Note: every value here is a machine-learned estimate of the named method's result; none was calculated or measured. Some random noise has been added.

ML-estimated HSE06 | tantalum at an interstitial site held at the dopant-decorated vacancy InV in Ge | attachment energy (one extra neutral interstitial joining a neutral cluster, positive if bound) | about 2.4 eV
When a vacancy whose nearest neighbours include two Be in α-germanium with a single tantalum interstitial attached (remark: all defects neutral) is treated with ML-estimated HSE06, the stepwise interstitial binding energy is about 3.01 eV.
If ML-estimated r2SCAN is used for the Ru(0001)/B-terminated ZrB2(0001) (aluminium diboride structure) interface after the addition of 7.7 atoms/nm² of nitrogen (remark: not checked against measurements), the resulting interfacial work of separation (both surfaces relaxed, impurity retained by the one that binds it more strongly) is 2.4 J/m2.
For the binding energy (positive if they attract) (between neutral defects) for the complex formed by a Pd atom occupying a Ti lattice site and a Ru atom occupying a Ti lattice site (Pd_Ti–Ru_Ti) in tetragonal strontium titanium trioxide (I4/mcm), the ML-estimated HSE06 value is 0.6 eV.
With ML-estimated HSE06, the E_b (positive means attraction) for neutral pair from neutral constituents for interstitial Cr next to interstitial H in zinc-blende SiGe (F-43m, an ordered alloy) is about 1.2 eV.
Method: ML-estimated HSE06; property: Eb (neutral defects, energy released on pairing); structure: Ru_i-Pd_Si in diamond cubic elemental silicon (No. 227); value: 2.12 eV.
For the neutral binding energy (referenced to the two isolated neutral defects, positive if pairing is favoured) for substitutional hydrogen on the S site with arsenic at a site normally held by S as its nearest neighbour in 1L MoS2, the ML-estimated HSE06 value is 1.3 eV.
The ML-estimated r2SCAN prediction for the segregation energy (final minus initial energy as the dopant leaves the semiconductor interior for the best interface site) of interstitial hydrogen at the interface between amorphous Al0.8Y0.2O1.5 and Ge(001) (remark: an idealized interface; a learned potential made the glass) is -1.9 eV.
For reference, the ML-estimated HSE06 binding energy (positive if they attract) (between neutral defects) for an As substitutional on Si complexed with an interstitial C atom in zinc-blende Si0.5Ge0.5 (chemically ordered alloy) is 1.1 eV.
Within ML-estimated HSE06, the E_b (isolated defects minus complex) for neutral defects for Li on Ge's site next to interstitial Ta in zinc-blende SiGe (F-43m, an ordered alloy) comes to 2.3 eV.
